Approximate values: calculated results with some random noise added.

Here the energy of the highest-lying transition state in which the impurity atom moves for diffusion of the Re_Cu-V_Cu complex in copper (Cu) (Fm-3m, cubic, fcc) (remark: The lowest form has the vacancy as far from the guest as the definition allows, so they may repel, and be kept together only by the definition) is given by approximate r2SCAN meta-GGA as 1.3 eV.
With the approximate r2SCAN meta-GGA functional, the formation energy ΔE_f per vacancy for Sn migration by the vacancy mechanism in Al (Fm-3m, fcc, on Al's site, paired with a vacancy of Al) works out to 0.39 eV.
Turning to a bilayer with bismuth tellurochloride on top of phosphorene (remark: unreliable, as it has next to no gap), the approximate r²SCAN+rVV10 with HSE06 band edges electron barrier from phosphorene into BiTeCl amounts to -1.67 eV.
Note on substitutional Cd on the Al, Ga or In site at the In₀.₅Al₀.₅P/In₀.₅Ga₀.₅P(001) heterointerface (1.55×10¹⁴ per cm²): segregation energy from bulk In₀.₅Ga₀.₅P with approximate r2SCAN meta-GGA is 0.01 eV.
